A fitted model's guesses for known or invented materials

According to ML-r²SCAN+rVV10, AsOF3 (space group P4mm) (at 300 K) has a percentage of the inverse lifetime of heat-carrying phonons due to four-phonon collisions of 31.4. According to ML-r²SCAN+rVV10, a-Ti$_{0.5}$K$_{0.43}$Al$_{0.07}$O$_{1.32}$ (remark: a learned potential made the glass) has an average bond length of 2.381 Å.